Estimated by a model fitted to DFT

bromellite (BeO), substitutional Zr on the Be site immediately neighbouring B substituting for Be by surrogate HSE06 -> binding energy of the complex formed via B_Be(-4) + Zr_Be(0) → B_Be–Zr_Be(-4) 2.45 eV
zircon-type HfSiO4, Mg in place of one Si atom paired with Ti on the Hf site by ML-predicted HSE06 (remark: shallow levels aren't counted) -> ε(0/-1) − E_V 1.5 eV
bixbyite In2O3 [Ia-3], S_O-Zr_In pair by surrogate HSE06 -> complex binding energy, S_O(+2) + Zr_In(+1) → S_O–Zr_In(+3) -0.81 eV
YF3, W(i) [+6], orthorhombic by ML-predicted r2SCAN -> energy barrier for diffusion (excluding formation) 2.78 eV
fluorite-type CoSi2, interstitial He atoms by ML-estimated r2SCAN -> migration enthalpy 0.32 eV
Ge-I, substitutional boron on the germanium sublattice paired with antimony substituting for germanium by ML-HSE06 -> fixed-charge binding energy (q = 0) 0.34 eV
zinc-blende GaAs, nearest-neighbor pair of W substituting for Ga and substitutional O on the As sublattice by surrogate HSE06 -> binding energy (positive if they attract) (O_As(-1) + W_Ga(+1) → O_As–W_Ga(0)) 1.33 eV
rutile GeO2, Nb substituting for Ge and one Mn atom in an interstitial position side by side by ML-estimated HSE06 -> defect-pair binding energy for Nb_Ge(+1) + Mn_i(0) + e⁻ → Nb_Ge–Mn_i(0) 0.51 eV
rhombohedral perovskite LaAlO3, Cd_Al-Ti_Al complex by estimated HSE06 (remark: shallow levels aren't counted) -> thermodynamic +2/+1 level above the valence band 0.3 eV
wurtzite ZnO, interstitial P atom carrying total charge +1 by estimated HSE06 -> energy barrier for diffusion (excluding formation) 1.23 eV
beta-Si3N4, S on the N site beside Ge substituting for Si by ML-predicted HSE06 -> pair binding energy (Ge_Si(0) + S_N(-1) → Ge_Si–S_N(-1)) 2.02 eV
diamond cubic Si, first-neighbour pair formed by the Be_i defect and a single In atom replacing Si by surrogate HSE06 (remark: shallow levels aren't counted) -> +1/-1 level relative to the VBM 1.03 eV
bixbyite Y2O3, B_Y-Sr_Y complex by ML-predicted HSE06 -> fixed-charge binding energy for B_Y(+2) + Sr_Y(-1) → B_Y–Sr_Y(+1) 1.2 eV
zinc-blende SiGe [F-43m], boron substituting for silicon paired with a Cr_i interstitial, an ordered alloy by ML-estimated HSE06 (remark: shallow levels aren't counted) -> thermodynamic charge transition level (+1/0) from the valence band 0.42 eV
4H-SiC, P-on-Si substitution next to an interstitial Mn atom by ML-predicted HSE06 -> binding energy (positive if they attract) (P_Si(+1) + Mn_i(+1) → P_Si–Mn_i(+2)) -0.26 eV
2H-WS2 [P63/mmc], Cl substituting for S and Fe at a site normally held by W side by side by ML-predicted HSE06 -> binding energy for Cl_S(+1) + Fe_W(0) → Cl_S–Fe_W(+1) 0.29 eV
α-quartz SiO2, F interstitial paired with an extra, interstitial Fe atom by surrogate HSE06 -> binding energy associated with F_i(-1) + Fe_i(0) → F_i–Fe_i(-1) 0.44 eV
polar orthorhombic HfO2, W on the Hf site beside a Sr atom occupying a Hf site by ML-estimated HSE06 -> binding energy of the +2 complex 0.43 eV
HfZrO4 [Pc], nearest-neighbor pair of tantalum substituting for hafnium and germanium on the hafnium site, an ordered alloy by ML-HSE06 (remark: shallow levels aren't counted) -> charge transition level (-2/-3) below the conduction band minimum 0.27 eV
Al2O3, interstitial Cu atom [+2], θ-phase by surrogate HSE06 -> energy barrier for diffusion (excluding formation) 0.32 eV
TiO2 [I41/amd], P migration by the vacancy mechanism, anatase, on O's site, paired with a vacancy of O, charge +1 by ML-predicted HSE06 -> migration barrier 2.07 eV
hexagonal GaN, Mg on the Ga sublattice immediately neighbouring substitutional Sr on the Ga site by estimated HSE06 -> binding energy, neutral complex from neutral partners 0.84 eV
monoclinic ZrO2, C on Zr's site next to interstitial N by ML-estimated HSE06 (remark: shallow levels aren't counted) -> transition level above valence band (+3/+2) 1.7 eV
In0.5Ga0.5As, with In and Ga in alternate (001) planes (the real alloy is mostly random), one S atom in place of a host As atom directly beside a single Li interstitial by ML-estimated HSE06 -> pair binding energy (S_As(+1) + Li_i(+1) → S_As–Li_i(+2)) -0.43 eV